Estimated by a model fitted to DFT

| Crystal | Space group | Case | Method | Remark | Result |
|---|---|---|---|---|---|
| GaSb | - | +1 state of the interstitial Br atom, zinc-blende | ML-predicted r2SCAN | - | migration barrier 1.09 eV |
| 2H-AlN | - | substitutional Nb on the Al sublattice paired with interstitial K | ML-HSE06 | - | binding energy of the complex formed via Nb_Al(-1) + K_i(+1) → Nb_Al–K_i(0) 1.2 eV |
| wurtzite GaN | - | nearest-neighbor pair of a N vacancy and a F_N substitution | ML-predicted HSE06 | - | pair binding energy at total charge +3 -0.69 eV |
| diamond-cubic Ge | Fd-3m | lithium atom at an interstitial site beside antimony at a germanium site | ML-predicted HSE06 | - | binding energy when E_F lies at the conduction band's bottom -0.08 eV |
| bixbyite In2O3 | - | one Mg atom in place of a host In atom next to a single Be atom replacing In | ML-estimated HSE06 | - | binding energy, neutral complex from neutral partners 0.93 eV |
| polar orthorhombic HfO2 | - | Li_Hf-Ti_Hf pair | ML-estimated HSE06 | shallow levels aren't counted | thermodynamic charge transition level (-3/-4) from the valence band 4.42 eV |
| crystalline InGaZnO4, with Ga and Zn ordered in rows | - | P_In-Ga_i complex | ML-HSE06 | - | energy lowering upon pairing, P_In(+2) + Ga_i(+1) → P_In–Ga_i(+3) 1.53 eV |
| wurtzite BeO | - | mobile interstitial Zr, q = +4 | ML-HSE06 | - | activation energy for migration 2.75 eV |
| Ga2O3 | - | +2 state of mobile interstitial Cd, β-phase | ML-HSE06 | - | activation energy for migration 0.62 eV |
| α-quartz SiO2 | - | As_O-Sr_Si pair | ML-estimated HSE06 | shallow levels aren't counted | transition level above valence band (-2/-3) 6.11 eV |
| c-Si | - | interstitial Cu directly beside Pd substituting for Si | ML-HSE06 | - | binding energy with the Fermi level at mid-gap 0.59 eV |
| C | Fd-3m | Be_C substitution paired with substitutional Te on the C sublattice | ML-HSE06 | shallow levels aren't counted | 0/-1 thermodynamic level (from VBM) 4.44 eV |